Compound  Symmetry  Case  Theory  Remark  Result
cubic Ge4N7Nb  F-43m  -  ML-r²SCANh  -  static permittivity 14.8
tetragonal Al5LaRh  P4/mmm  -  ML-DFT (r2SCAN)  -  estimated band gap 0.00 eV
orthorhombic Ga2Li2S6Si(310) surface  Fdd2  -  ML-DFT (r2SCAN)  -  surface energy 0.46 J/m2
Ti5As2Te4 bilayer  -  -  ML-r²SCAN+rVV10  this method failed a lab check  work of separation 0.378 J/m²
SiC(110) [F-43m]/rhombohedral CdCN2(01-12) interface  -  -  ML-r²SCAN+rVV10 with HSE06 band edges  -  valence offset (film less substrate) 0.63 eV
cubic Cu3Au(110) on tetragonal Cu2HgGeS4(110)  -  -  ML-r²SCAN+rVV10 with HSE06 band edges  this method failed a lab check  electron barrier 0.36 eV
CoSi2(111) contact to ML SnSe  -  -  ML-r²SCAN+rVV10 with HSE06 band edges  this method failed a lab check  electron barrier 1.02 eV
Ca5Ga2As6  Pbam  C on As's site, in the growth that favours it most  ML-r²SCAN with HSE06 band edges  further charges may be stable  formation energy with Fermi level in mid gap 3.05 eV
amorphous SiO2/HfO2 stack with an oxide layer whose cations are 50% calcium and 50% tungsten at a combined areal density of 3.6×10¹⁴ cm⁻²  -  -  ML-DFT (r2SCAN)  a learned potential made the glass; this method failed a lab check; the HfO2 is largely crystalline  threshold shift -0.493 V
trigonal Al2MgTe4(0001) surface  P-3m1  -  ML-r²SCAN+rVV10  -  ionization energy 4.66 eV
cubic GeIn7IrO8  F-43m  fluorine substituting for oxygen  ML-r²SCAN with HSE06 band edges  further charges may be stable  transition level above valence band (+1/0) 1.40 eV
Mg2SbN3  Imm2  (101) surface, from the bulk band edges  ML-hybrid DFT (HSE06)  -  ionization energy 5.36 eV
orthorhombic S2Se2SnSr2  Pnma  -  ML-hybrid DFT (HSE06)  -  electronic permittivity 5.12
CaYPtGa  Amm2  (111) surface  ML-DFT (r2SCAN)  -  work function 3.23 eV
Ca2BeCd2Te3S2  Pmn21  (010) surface  ML-r²SCAN+rVV10  -  ionization energy 5.43 eV
SrHfO3(001) (orthorhombic perovskite type)/Bi(0001) interface  -  -  ML-r²SCAN+rVV10  this method failed a lab check  work of separation 0.41 J/m²